# Approximate values from a learned model for real and hypothetical materials (not simulated directly)

## polonium dioxide(101) in I-42d, no. 122
ML-r2SCAN+rVV10 results
valence band maximum below the vacuum level: 5.7 eV

## BeSrH4 in I41/amd, no. 141
ML-DFT-HSE06 results
estimated Eg: 4.6 eV

## La34Te66 glass
ML-DFT-r2SCAN results
remark: a learned potential made the glass
εs: 25

## Cu3TiO4 in P21/c
ML-r2SCAN+U results
remark: without LO-TO splitting
top zone-centre optical mode: 739 cm^-1

## WZr6GdO16(110) in I422, no. 97, from the bulk band edges
ML-DFT-HSE06 results
valence band maximum below the vacuum level: 5.1 eV

## Sc solute in Al at 500 K
ML-DFT-r2SCAN results
Gibbs free energy of grain boundary segregation: -0.4 eV

## amorphous SiSnO4 on monolayer MoTe2
ML-r2SCAN with hybrid band edges results
remark: a learned potential made the glass; this method failed a lab check
conduction-band offset ΔEc (insulator minus the semiconductor): -0.4 eV

## TaC/AlGaAs2(110)
ML-DFT-r2SCAN results
specific interface energy γi: 1.3 J/m^2

## SePtGe in F-43m, Tl on Ge's site, in the growth that favours it most
ML-r2SCAN with HSE06 band edges results
remark: further charges may be stable
formation energy (EF = Eg/2): 1.0 eV

## amorphous Bi-Zr-O (cation ratio Bi:Zr = 65:35)
ML-r2SCAN+rVV10 results
remark: a learned potential made the glass
formation energy per atom (E_form): -2.2 eV atom⁻¹

## SrSnO3/SrZrO3 on PbSnO3(001)
an ML model of a dielectric-dependent hybrid+SOC results
remark: this method failed a lab check
VBM of the first layer relative to the second layer: -0.1 eV

## InxAl1−xAs (x = 0.875)/In0.25Al0.75As0.125Sb0.875 heterojunction on GaSb(001)
ML-HSE06+SOC results
remark: this method failed a lab check
VBM of the first layer relative to the second layer: -0.3 eV